Estimates, from a fitted model

compound | ML-estimated forbidden gap [eV]
CdCuOF, 2.5
Cs₄SbAs₃O₇, 3.4
LiCu₃CrTe₄ (lithium copper chromium telluride), 0.66
Tb₅.₉₈La₀.₀₂MgSi₂O₁₄, 5.9
Ga0.615Cu0.624Ge0.375Sb0.026S2, 2.3
Gd₃V₇Cu₆O₂₈ (gadolinium vanadium copper oxide), 2.0
K₀.₉₆Na₀.₀₄F (potassium sodium fluoride), 10.4
Tl2MnSiS4, 2.4